# Machine-learning estimates for possibly hypothetical materials (not calculations)

With ML-HSE06, we obtain for C4H4N4O2Zn (P2221) a predicted electronic band gap of 5.9 eV. With ML-r²SCAN, we obtain for La7MgZr2N11 (P4/nmm) an αV/3 at room temperature of 10 ×10⁻⁶ K⁻¹. With ML-r²SCAN+rVV10, we obtain for GeSiS3 (P1) a direction-averaged phonon thermal conductivity of the isotopically pure crystal at room temperature from the Boltzmann transport equation with r2SCAN of 2.6 W/m-K. Calculations on a CuAlSe2(101) (I-42d)/ZnTe(110) (F-43m) stack with ML-r²SCAN+rVV10 (remark: this method failed a lab check) yield a W_sep of 0.4 J/m2. With an ML model of a dielectric-dependent hybrid + SOC, we obtain for the Ba0.5Pb0.5ZrO3/LaAl0.25Sc0.75O3 heterojunction, strained to Ba0.5Pb0.5Ti0.25Ge0.75O3 (001) (remark: this method failed a lab check) a band offset CBM(LaAl0.25Sc0.75O3) − CBM(Ba0.5Pb0.5ZrO3) of 1.8 eV. With ML-HSE06, we obtain for a Se_Sb center in half-Heusler DyPtSb (remark: further charges may be stable; 4f levels left out) an ε(+/0) − Ev of 0.7 eV. With ML-HSE06, on the structure from r²SCAN, we obtain for YGa4N5 (Cmc21) an ε∞ (HSE06) of 5.5. With ML-HSE06 + SOC, we obtain for the In0.0625Al0.9375P/MgS0.5Se0.25Te0.25 heterojunction, strained to AlP (001) (remark: this method failed a lab check) a band offset VBM(In0.0625Al0.9375P) − VBM(MgS0.5Se0.25Te0.25) of 0.0 eV. Calculations on Hf3TiNi4Ge4 (P-43m) with ML-r²SCAN yield a static dielectric constant ε0 of 24. Calculations on AgCdGaTe3 (C2221) with ML-r²SCAN yield an ε∞ of 9. Calculations on TiAl3 on an AlGaSb2(110) substrate with ML-r²SCAN yield a specific interfacial energy of 1.2 J/m2. Calculations on Li4Sn3P5PdO21 (P-3) with ML-r²SCAN yield an effective mass of electrons of 11 m_e.